Calculated results with some random noise added

Compound; System; Functional; Remark; Result
monoclinic HfO2; substitutional F on the O sublattice next to a vacancy on the Hf site; approximate HSE06; "the host may rearrange around F_O–v_Hf(0); the host may rearrange around F_O–v_Hf(-1)"; 0/-1 charge-state transition energy above the VBM 1.35 eV
α-quartz SiO2; interstitial Cu immediately neighbouring Al substituting for Si; approximate HSE06; the host may rearrange around Al_Si–Cu_i(-2); thermodynamic 0/-2 level above the valence band 6.81 eV